Mg3GeO5 in P4/nmm, interstitial Ge, in the growth that favours it most by ML-r²SCAN with HSE06 band edges (remark: further charges may be stable) → defect formation energy with EF halfway between the VBM and CBM 4.28 eV
Cs2RuCl6 in Cmme, (112) face, from the bulk band edges by ML-HSE06 → ionization potential 6.92 eV
glassy B19.9Si10.5Ca5.5Al3.1O61 by ML-r²SCAN with HSE06's shift (remark: a learned potential made the glass; this method failed a lab check) → estimated Tauc optical gap 7.22 eV
MoO3 in P21/m, Ni on Mo's site by ML-HSE06 (remark: further charges may be stable) → (+/0) donor level above the valence band 0.91 eV
glassy P17.9Sr8.3La8.3O65.5 by ML-r²SCAN with HSE06's shift (remark: a learned potential made the glass; this method failed a lab check) → estimated Tauc optical gap 6.62 eV
MoCo4Sb4 in I4/m by ML-r2SCAN → B0 91 GPa
TmPoONF2 in Pmm2, (010) face by ML-r2SCAN → specific surface energy 0.50 J/m²
Fe2Co5B5 in R3 by ML-r2SCAN → formation enthalpy -0.19 eV atom⁻¹